A fitted model's guesses:

La4NiIr16Ru9 (P-3m1) was studied in ML-r2SCAN, where its density of states at the Fermi level equals 0.9 per eV per atom. Within ML-r2SCAN, Pd8CuBi2 (C2/m) is found to have an electronic DOS at the Fermi energy of 0.44 per eV per atom. Within ML-r2SCAN+U, CaZn2F6 (P-31m) is found to have a maximum phonon frequency of 490 cm⁻¹. Within ML-r2SCAN, NaYbSiTe4 (P21) is found to have a Pugh's ductility index (B/G) of 2.0.